Estimates, from a fitted model

# ML-estimated bandgap [electronvolts]; ML-estimated ΔH_f [eV/atom]
monoclinic SrZn(SO4)2 (C2/m, No. 12) is 6.94 -2.10
AgAsWO6 is 3.21 -1.55
TlSb(PS3)2 is 2.30 -0.38
Tl2Re3S6 is 0.82 -0.51
CdAg2GeTe4 is 0.73 -0.19
Sr2YC2O6F3 is 6.59 -3.04
Mo0.4W0.6S1.44Se0.56 is 1.86 -0.87
monoclinic YbNbS4 (C2/c, No. 15) is 1.99 -1.51